| crystal | space group | case | functional | remark | result |
|---|---|---|---|---|---|
| glassy Si₁₆.₇Hf₁₄Zr₂.₇O₆₆.₇ | - | - | ML-r²SCAN | a learned potential made the glass | DC dielectric constant 9.3 |
| film of orthorhombic AuSn₄(001) on hexagonal Li₃As(0001) | - | - | ML-r2SCAN+rVV10 with HSE06 band edges | this method failed a lab check | n-type SBH 0.44 eV |
| Pd₂AgCa | Imma, no. 74 | - | ML-r²SCAN | - | predicted band gap E_g 0.00 eV |
| K₃Li₁₈Al₉O₂₈ | R3̄m, no. 166 | - | ML-r²SCAN | - | ε(0) 9.0 |
| SrIn2O4 | Pnma | - | ML-DD-r2SCANH with spin-orbit coupling | - | predicted band gap E_g 4.47 eV |
| Zn2NiTeO6 | C2/c | - | ML-r2SCAN+U and HSE06 | - | ε(0) 9.4 |
| La₇IrRh₄ | Cm, no. 8 | - | ML-r²SCAN | - | formation energy from the elements -0.72 eV atom⁻¹ |
| Ba₃Al₂As₄ | Pnma, no. 62 | - | ML-HSEsol | - | ε(0) 17.7 |
| InAlO₃ | R32, no. 155 | (101̄0)-oriented surface | ML-RPBE | - | RPBE adsorption energy of OH 0.92 eV |
| Al₀.₃₁₂₅Ga₀.₆₈₇₅As/Al₀.₅Ga₀.₅As₀.₉₃₇₅P₀.₀₆₂₅ heterojunction, strained to ZnSe (001) | - | - | ML-HSE06+SOC | this method failed a lab check | conduction-band edge of the second layer above that of the first layer 0.10 eV |
| amorphous Ti79Y21 oxynitride with 22% N | - | - | ML-r2SCAN+rVV10 | a learned potential made the glass | mass density 4.36 g/cm3 |
| Ti2MoO4(PO4)2 | Pbcn | - | ML-r²SCAN | - | bulk modulus B_0 74 GPa |
| TaNi₂Se₃ in bilayer form | - | - | ML-r2SCAN+rVV10 | this method failed a lab check | interlayer separation energy 0.343 J/m2 |
| inverse spinel Zn₂SnO₄ | P4₃22, no. 95 | - | ML-r2SCAN, quasi-harmonic to first order | - | r²SCAN orientation-averaged coefficient of linear thermal expansion at 300 K 7.2 ppm/°C |
| amorphous Si86Mg14 oxide | - | - | ML-r2SCAN+rVV10 | a learned potential made the glass | modulus of elasticity in tension 71 GPa |
| CsLa₃Ni₈Ge₈ | P4/mmm, no. 123 | (112)-oriented surface | ML-r²SCAN | - | surface energy 0.89 J/m2 |
| film of tetragonal TiSb₂(101) on orthorhombic GeS(100), lattice match 2 | - | - | ML-r2SCAN+rVV10 | this method failed a lab check | work of interfacial separation 0.58 J/m2 |
| glassy Si₁₂.₁Ti₁₁.₂Nb₈.₆O₆₈.₁ | - | - | ML-r2SCAN+rVV10 | a learned potential made the glass | mass density 3.31 g/cm3 |
| a-Sc₀.₉Y₀.₁O₁.₅/GaN gate stack | - | - | ML-r2SCAN with hybrid band edges | a learned potential made the glass; this method failed a lab check | conduction-band offset ΔE_c (insulator minus the semiconductor) 1.66 eV |
| Sc₃Ag₂ | P4/mmm, no. 123 | (110)-oriented surface | ML-r²SCAN | - | workfunction 3.51 eV |
| hexagonal GaN(112̄0)/CeS₂(110) (Fm3̄m) stack | - | - | ML-r2SCAN+rVV10 with HSE06 band edges | - | valence-band edge of the film above that of the substrate -0.32 eV |
| Nb(110) on MgWO4(010) (wolframite structure) | - | - | ML-r2SCAN+rVV10 | this method failed a lab check | work of separation (WoS) 1.48 J/m2 |
| film of cubic YH₂(110) on orthorhombic V₂MoO₈(010) | - | - | ML-r2SCAN+rVV10 | this method failed a lab check | work of interfacial separation 3.43 J/m2 |
| La2OSe2 | P21/c | at 300 K | ML-r²SCAN | - | isotopically pure κ_ph 2.38 W/(m·K) |